Q: What does ML-r2SCAN+rVV10 give for Ga9Ge2NiSm2 [No. 129]?
A: The bulk modulus B0 is 84 GPa.

Q: What does ML-r2SCAN+rVV10 give for a-TiTeSe (atomic ratio Ti:Te:Se = 18:37:45) (remark: a learned potential made the glass)?
A: The formation energy is -0.4 eV atom⁻¹.

Task: estimate the ML-r²SCAN result for a dilute Cu dopant in Ti (titanium) [No. 194].
Answer: solution energy relative to the elemental solute 0.4 eV

Q: What does ML-r2SCAN+rVV10 give for a film of VIr3(110) [Pm-3m] on YFeSe3(100) [Pnma] (remark: this method failed a lab check)?
A: The work of separation (WoS) is 2.6 J/m^2.

Q: What does ML-r2SCAN+rVV10 give for Al(111) on LaAlO3(10−10) (rhombohedral perovskite structure) (remark: this method failed a lab check)?
A: The interfacial cleavage energy is 1.0 J/m^2.

Q: What does ML-r²SCAN give for Ac3Pr2Ta3P2O20 [Cm] (remark: without LO-TO splitting)?
A: The top zone-centre optical mode is 1045 1/cm.

Task: estimate the ML-r²SCAN result for SrCa7Te4P8O28 [P1].
Answer: bulk modulus B0 54 GPa

Task: estimate the ML-r²SCAN result for the (30-31) surface of V6Ge2P [P-62m].
Answer: surface energy per unit area 2.1 J/m^2

Q: What does ML-HSE06 give for the (001) surface of Lu3AlO6 [P-1] (from the bulk band edges)?
A: The E_vac − E_VBM is 6.5 eV.

Task: estimate the ML-r²SCAN result for TiPt8 on 4H-SiC(0001).
Answer: specific interface energy γi 0.1 J/m^2

Task: estimate the ML-HSE06 result for a-GaGeSe (atomic ratio Ga:Ge:Se = 20:24:56) (remark: a learned potential made the glass).
Answer: predicted bandgap without tail states 2.2 eV

Task: estimate the ML-r²SCAN result for a-Al23.1Sc8.1Si7.3O61.5 (remark: a learned potential made the glass).
Answer: predicted bandgap with tail states 4.3 eV